Machine-learning estimates

Q: What does ML-r2SCAN+rVV10 with HSE06 band edges give for Fe(100)/PdP₂O₆(010) (remark: this method failed a lab check)?
A: The Φ_Bn is 2.17 eV.

Q: What does an ML model of a dielectric-dependent hybrid + SOC give for La0.5Bi0.5ScO3/LaAl0.25Sc0.75O3 on Ba0.5Pb0.5TiO3(001) (remark: this method failed a lab check)?
A: The VBM of La₀.₅Bi₀.₅ScO₃ relative to LaAl₀.₂₅Sc₀.₇₅O₃ is 0.84 eV.

Q: What does ML-r2SCAN+rVV10 with HSE06 band edges give for the Al(110)–1L HfS₂ interface (remark: this method failed a lab check)?
A: The Φ_Bn is 0.26 eV.

Q: What does ML-r²SCAN give for cubic MnPd in Pm3̄m (remark: without LO-TO splitting)?
A: The top zone-centre optical mode is 199 cm^-1.

Q: What does ML-r2SCAN+rVV10 give for LaMg₂(100)/MgAl₂Se₄(0001) (remark: this method failed a lab check)?
A: The work of interfacial separation is 0.49 J/m².

Task: estimate the ML-r²SCAN result for RbHf2(PO4)3 in R-3c.
Answer: electronic contribution to the dielectric constant from r2SCAN 2.79

Task: estimate the ML-r²SCAN result for triclinic CaCdCuRuO₆ in P1̄ (for T = 300 K).
Answer: κ_L (isotopically pure) 3.10 W/(m K)

Task: estimate the ML-r2SCAN+rVV10 result for LiW3Ge6 in P4/nmm.
Answer: heat of formation 0.00 eV atom⁻¹

Q: What does ML-HSE06 + SOC give for Si0.0625Ge0.9375/Si0.03125Ge0.96875 on Si0.5Ge0.5(001) (remark: this method failed a lab check)?
A: The CBM of Si₀.₀₃₁₂₅Ge₀.₉₆₈₇₅ relative to Si₀.₀₆₂₅Ge₀.₉₃₇₅ is 0.01 eV.

Task: estimate the ML-r2SCAN+rVV10 result for Pb5Ta4O15 in P-3m1.
Answer: average electron effective mass 0.88 m_e

Q: What does ML-r²SCAN give for Ca2LaIr in Cmcm?
A: The G is 16.9 GPa.

Q: What does ML-r2SCAN+rVV10 with HSE06 band edges give for the rutile-type TiO₂(110)–Ti(0001) interface?
A: The Φ_Bn is 0.26 eV.

Q: What does ML-r2SCAN with HSE06 band edges give for HfGa₃/GaP(100) (remark: this method failed a lab check)?
A: The Φ_Bn is 1.08 eV.

Q: What does ML-r2SCAN+rVV10 give for amorphous Sb28As16Se56 (remark: a learned potential made the glass)?
A: The ρ is 5.01 g/cm3.

Task: estimate the ML-r2SCAN+rVV10 result for a neutral vacant arsenic site in triclinic K₆RbSiAs₇S₁₅ in P1 (μ_As at the As-rich limit).
Answer: defect formation enthalpy ΔH_f 1.01 eV

Q: What does ML-r²SCAN give for rhombohedral Mg₃MoO₅ in R3m?
A: The direction-averaged coefficient of linear thermal expansion (CLTE) at room temperature is 7.2 10⁻⁶/K.